Estimates for ideal, clean interfaces

ML-estimated r2SCAN+rVV10 gives the P4/mbm Mo₃B₂(100)/Fm3̄m copper(111) interface a W_sep of 3.98 J m-2. ML-estimated r2SCAN+rVV10 predicts that the R3̄m PtCoO₂(011̄2)/P4₂/mnm zinc fluoride (100) interface (remark: this method failed a lab check: work of separation) has a W_sep of 0.94 J m-2. ML-estimated r2SCAN+rVV10 gives the Fm3̄m nickel disilicide (111)/P6₃/mmc Ta₂GaC(0001) interface a W_sep of 3.95 J m-2. ML-estimated r2SCAN+rVV10 gives Aea2 Si2CN4(100) on Fd-3m ZnAl2S4(100) a W_sep of 1.05 J m-2. ML-estimated r2SCAN+rVV10 predicts that the Fd3̄m LaRh₂(111)/Fm3̄m nickel disilicide (110) interface has a W_sep of 2.85 J m-2. ML-estimated r2SCAN+rVV10 predicts that the P6₃/mmc magnesium(0001)/P3̄m1 SrZn₂As₂(101̄1) interface (remark: this method failed a lab check: work of separation) has a W_sep of 0.69 J m-2. ML-estimated r2SCAN+rVV10 gives the P6₃/mmc holmium(101̄0)/Pm3̄n V₃Sn(100) interface a W_sep of 3.15 J m-2. ML-estimated r2SCAN+rVV10 gives the I4/mmm Y₂BiO₂(103)/R3m IGZO(112̄0) interface (remark: this method failed a lab check: work of separation) a W_sep of 1.64 J m-2. ML-estimated r2SCAN+rVV10 gives the lanthanum phosphate (001) (monazite type)–sodium(110) interface (remark: this method failed a lab check: a work of adhesion's change between two substrates) a W_sep of 0.65 J m-2. ML-estimated r2SCAN+rVV10 gives F-43m GaN(110) on Pnma SrSnO3(001) a W_sep of 2.48 J m-2. ML-estimated r2SCAN+rVV10 predicts that the Pm3̄m VTc(100)/P4/mbm yttrium tetraboride (100) interface has a W_sep of 3.17 J m-2. ML-estimated r2SCAN+rVV10 gives the Pm3̄m SrHg(100)/I4/mmm Gd₂BiO₂(101) interface a W_sep of 1.58 J m-2. ML-estimated r2SCAN+rVV10 predicts that the P6₃/mmc zinc(0001)/Fd3̄m HfMo₂(100) interface has a W_sep of 3.37 J m-2. ML-estimated r2SCAN+rVV10 predicts that Pm-3m SrMg(110) on P42/mnm TiO2(110) (remark: this method failed a lab check: work of separation) has a W_sep of 1.97 J m-2. ML-estimated r2SCAN+rVV10 gives P63/mmc CuS(0001) on P63/mmc La(0001) a W_sep of 4.36 J m-2. ML-estimated r2SCAN+rVV10 gives Fm-3m CoSi2(111) on Pmn21 Cu2CdSiS4(010) (remark: this method failed a lab check: work of separation) a W_sep of 1.11 J m-2. ML-estimated r2SCAN+rVV10 predicts that Im-3m Cr(100) on Fm-3m Th(110) has a W_sep of 2.36 J m-2. ML-estimated r2SCAN+rVV10 gives the P6₃/mmc thallium(101̄1)/Pm3̄m YbIn(110) interface a W_sep of 1.26 J m-2. ML-estimated r2SCAN+rVV10 gives the Pm3̄n Nb₃Pt(110)/P3̄m1 Ba₅Nb₄O₁₅(0001) interface (remark: this method failed a lab check: work of separation) a W_sep of 1.71 J m-2. ML-estimated r2SCAN+rVV10 gives the R3m indium monoselenide (0001)/Fm3̄m lead sulfide (100) interface a W_sep of 0.27 J m-2. ML-estimated r2SCAN+rVV10 predicts that the P4/mmm BaNb₄O₆(100)/Fd3̄m zinc chromite (100) interface (remark: this method failed a lab check: work of separation) has a W_sep of 2.87 J m-2. ML-estimated r2SCAN+rVV10 gives the Fdd2 silver(III) oxide (110)/R3̄ calcium stannate (101̄4) interface a W_sep of 1.61 J m-2. ML-estimated r2SCAN+rVV10 gives the Ti-terminated titanium tin carbide (0001) (211 MAX type)–platinum(111) interface (remark: this method has passed no lab check, and failed one on pairs that react) a W_sep of 6.09 J m-2. ML-estimated r2SCAN+rVV10 gives the Pnma strontium zinc oxide (101)/Cmcm barium zinc oxysulfide (110) interface a W_sep of 1.36 J m-2.